Output of a DFT surrogate for possibly hypothetical materials

crystal, symmetry, functional, remark, result
AgMgBeAlTe₄, "Pc, #7", ML-r2SCAN+rVV10, -, compression modulus 49 GPa
Sn2P2S6, R-3, ML-r2SCAN and r2SCAN+rVV10, -, ε(0) 33
Ni₃S₂(011̄2) [R32]/SrNb₂O₆(010) [P2₁/c] Schottky contact, -, ML-r2SCAN+rVV10 with HSE06 band edges, this method failed a lab check, n-type barrier height 0.8 eV
Mo2Zn, P-3m1, ML-DFT (r2SCAN), -, elastic shear modulus 94 GPa
In₀.₆₈₇₅Ga₀.₃₁₂₅As₀.₂₅P₀.₇₅/AlₓGa₁₋ₓSb (x = 0.25) interface on a (001) GaSb substrate, -, ML-HSE06 + SOC, this method failed a lab check, barrier height for holes going from In₀.₆₈₇₅Ga₀.₃₁₂₅As₀.₂₅P₀.₇₅ to Al₀.₂₅Ga₀.₇₅Sb -0.5 eV
β-Al0.75Ga1.25O3/β-Al0.75In0.5Ga0.75O3 on β-Al1.5Ga0.5O3(010), -, an ML model of a dielectric-dependent hybrid + SOC, this method failed a lab check, barrier height for electrons going from β-Al₀.₇₅Ga₁.₂₅O₃ to β-Al₀.₇₅In₀.₅Ga₀.₇₅O₃ -1.0 eV
Ge2SiTe3, P3m1, ML-DFT (r2SCAN), -, predicted band gap Eg 0.5 eV
BaIn2CoSbTe5, P-1, ML-DFT (r2SCAN), -, enthalpy of formation -0.6 eV/atom